1. Au(111)/WO<sub>3</sub>(001): ML-r2SCAN+rVV10 with HSE06 band edges Schottky barrier Φ<sub>n</sub> 0.41 eV
2. Nb<sub>5</sub>Si<sub>3</sub>B(10-10) surface (space group P6<sub>3</sub>/mcm, No. 193): ML-r²SCAN work function φ 4.64 eV
3. AuInGa (space group P4/nmm): ML-r²SCAN plasma energy 7.33 eV
4. GaIn<sub>3</sub>Sn (space group C2/m, No. 12): ML-r²SCAN plasma energy 6.51 eV